Predictions of a model fitted to DFT for materials that may not exist (not simulated directly)

At the ML-r2SCAN+rVV10 with HSE06 band edges level, Fm-3m SrS(100) on F-43m VFeSb(110) shows a valence band discontinuity ΔEv (positive if higher in the film) of -2.0 eV.
At the ML-r2SCAN+rVV10 level, orthorhombic Sn2STe2 (Pmn21, #31) shows a bulk elastic modulus of 27 GPa.
According to ML-r2SCAN+rVV10, a-Si–As–Te (19 at.% Si, 24 at.% As and 57 at.% Te) (remark: a learned potential made the glass) has a formation energy of 0.1 eV atom⁻¹.
According to ML-r²SCAN, amorphous Ta60Zr22Sr13Lu5 oxide (remark: a learned potential made the glass) has a low-frequency dielectric constant of 18.